Estimated by a model fitted to DFT

InP, S interstitial [-2], zinc-blende | ML-estimated r2SCAN | hopping barrier for long-range diffusion: 1.13 eV
zinc-blende GaSb (#216), vanadium hopping between interstitial positions, q = +3 | ML-estimated r2SCAN meta-GGA | migration barrier: 1.19 eV
AlN (P63mc), Mn migration by the interstitial mechanism, wurtzite, charge +3 | surrogate r2SCAN | diffusion barrier: 2.15 eV
SnO2 (P42/mnm), +2 state of interstitial Cr, rutile | surrogate HSE06 | energy barrier for diffusion (excluding formation): 0.78 eV
fluorite CaF2, mobile interstitial Ga [-1] | ML-predicted r2SCAN | long-range migration barrier: 0.86 eV
AlAs, Zn in interstitial configuration in the +2 charge state, zinc-blende | ML-estimated r2SCAN | migration enthalpy: 0.53 eV
HfO2 (P21/c), In in interstitial configuration in charge state +3, monoclinic | ML-r2SCAN | migration barrier: 2.34 eV
LaAlO3, S_int in charge state +2, rhombohedral | estimated r2SCAN | migration barrier: 1.64 eV
MgO (Fm-3m), Ti migration by the vacancy mechanism, rock-salt, on Mg's site, paired with a vacancy of Mg, charge -1 | ML-r2SCAN | energy barrier for diffusion (excluding formation): 2.76 eV
zinc-blende ZnSe, Si on the Zn site paired with a Zn vacancy in charge state -2 | ML-predicted HSE06 | migration barrier: 1.76 eV
InGaAs2, interstitial B atom [-1], ordered zinc-blende | ML-predicted r2SCAN | migration energy: 1.01 eV
ZnS (F-43m), interstitial Sn diffusion, zinc-blende, charge +2 | surrogate r2SCAN | migration barrier: 1.01 eV
SiGe (F-43m), diffusing Fe interstitials in the +3 charge state, ordered zinc-blende | ML-predicted r2SCAN | long-range migration barrier: 0.88 eV
ZrO2 (P21/c), interstitial Pd atoms with charge +1, monoclinic | ML-r2SCAN | migration enthalpy: 2.72 eV
Si, interstitial W atoms with charge +1, diamond-cubic | estimated r2SCAN | kinetic barrier to long-range diffusion: 1.79 eV
Al2O3, diffusing Ru interstitials carrying total charge +2, θ-phase | ML-estimated HSE06 | migration barrier: 1.45 eV
HfZrO4 (Pc), migration of interstitial magnesium, ordered ferroelectric, charge 0 | ML-r2SCAN | diffusion barrier: 1.76 eV
Sc2O3 (Ia-3), interstitial hafnium diffusion, bixbyite, charge +4 | ML-r2SCAN | rate-limiting migration barrier: 2.27 eV
GaAs (F-43m), C_int in the -2 charge state, zinc-blende | ML-predicted r2SCAN | migration enthalpy: 1.02 eV
C (Fd-3m), Ga on interstitial sites in charge state 0, diamond-cubic | surrogate r2SCAN | diffusion barrier: 3.11 eV
zinc-blende ZnTe, He_i^0 | ML-estimated HSE06 | migration barrier: 0.64 eV
Cu2O (Pn-3m), interstitial Ag diffusion, cuprite, charge +1 | ML-r2SCAN | kinetic barrier to long-range diffusion: 0.42 eV
crystalline InGaZnO4, with Ga and Zn ordered in rows, diffusing Mn interstitials in charge state +1 | ML-HSE06 | diffusion barrier: 0.51 eV
anatase TiO2, interstitial Fe carrying total charge +2 | surrogate r2SCAN | migration energy: 0.79 eV